Surrogate-model predictions

crystal  space group  case  method  result
α-BeO  -  Ba–Ni defect pair (Ba_Be–Ni_i)  ML-estimated HSE06 hybrid DFT  E_bind (positive means attraction) for Ba_Be⁰ + Ni_i²⁺ -> (Ba_Be-Ni_i)²⁺ 0.67 eV
alpha-Al2O3  -  Be–Ge defect pair (Be_Al–Ge_Al)  ML-predicted HSE06 hybrid DFT  E_bind (positive means attraction) for Fermi level at the valence band maximum -0.49 eV
diamond cubic Si  Fd-3m  Bi on Si's site next to interstitial Na  ML-predicted HSE06 hybrid DFT  E_bind (positive means attraction) for Fermi level in the middle of the gap -0.34 eV
HfZrO4  Pc  La–S defect pair (La_Zr–S_O), chemically ordered alloy  estimated HSE06 hybrid DFT  E_bind (positive means attraction) for neutral pair from neutral constituents 1.36 eV
bixbyite In2O3  Ia-3  substitutional B impurity at the In site next to interstitial vanadium  ML-estimated HSE06 hybrid DFT  E_bind (positive means attraction) for B_In⁰ + vanadium_i³⁺ -> (B_In-vanadium_i)³⁺ 1.4 eV
α-quartz SiO2  P3221  Y–Be defect pair (Y_Si–Be_i)  ML-predicted HSE06 hybrid DFT  E_bind (positive means attraction) for Y_Si⁰ + Be_i²⁺ -> (Y_Si-Be_i)²⁺ 1.44 eV
hexagonal GaN  -  Be–Si defect pair (Be_Ga–Si_N)  ML-estimated HSE06 hybrid DFT  E_bind (positive means attraction) for neutral pair from neutral constituents 2.11 eV
zinc-blende GaSb  F-43m  Hf on Ga's site next to N on Sb's site  surrogate HSE06 hybrid DFT  E_bind (positive means attraction) for Hf_Ga⁺ + N_Sb⁰ + 2 e⁻ -> (Hf_Ga-N_Sb)⁻ 0.63 eV
C  Fd-3m  Lu on C's site next to interstitial Co  surrogate HSE06 hybrid DFT  E_bind (positive means attraction) for neutral pair from neutral constituents 3.97 eV
zircon (ZrSiO4)  -  O–Ni defect pair (O_Zr–Ni_i)  ML-estimated HSE06 hybrid DFT  E_bind (positive means attraction) for Fermi level at the valence band maximum -0.72 eV
beta-Ga2O3  C2/m  Zr–Cu defect pair (Zr_Ga–Cu_i)  estimated HSE06 hybrid DFT  E_bind (positive means attraction) for Zr_Ga⁺ + Cu_i²⁺ -> (Zr_Ga-Cu_i)³⁺ -0.74 eV
beta-Si3N4  P63/m  O on N's site next to Zr on Si's site  ML-HSE06 hybrid DFT  E_bind (positive means attraction) for Fermi level at the valence band maximum 0.71 eV